{"formula": "PdNF", "sg": "P-1, #2", "xc": "ML-r2SCAN", "intraband plasma frequency [eV]": 1.84}